ML-HSE06 predicts that Ag2 Bi1 Cu1 La2 Se8 Y1 (R3m) has a predicted band gap of 0.00 eV.
ML-HSE06 predicts that As2 Ca2 Cu1 O8 (C2/m) has a predicted band gap of 4.21 eV.
ML-HSE06 gives TaV2Se4 (tantalum vanadium selenide) (C2/m) a predicted band gap of 0.12 eV.
ML-HSE06 predicts that Pb2(BF4)F3 (Pnma) has a predicted band gap of 6.47 eV.
ML-GW (G0W0 from r2SCAN) gives the Li-Ti-Pd-In compound LiTiPdIn (F-43m) a predicted band gap of 0.69 eV.
ML-HSE06 predicts that C14H28Co3N6O20As4 (P-1) has a predicted band gap of 4.03 eV.
ML-HSE06 gives C3H5MnCl3N2 (C2/c) a predicted band gap of 4.50 eV.
ML-HSE06 predicts that Ag1 Ba6 Ir3 S4 Sb1 Sn1 (P-6m2) has a predicted band gap of 0.00 eV.
ML-GW (G0W0 from HSE06) gives TlAg3S2 (thallium silver sulfide) (C2/m) a predicted band gap of 1.33 eV.
ML-DD-RSH-CAM with spin-orbit coupling gives CaHfNi2Sb2 (calcium hafnium nickel antimonide) (I-42d) a predicted band gap of 0.45 eV.
ML-HSE06 predicts that K2Na2TiO4 (P21/c) has a predicted band gap of 4.97 eV.
ML-HSE06 predicts that HfPdGe (hafnium palladium germanide) (F-43m) has a predicted band gap of 0.88 eV.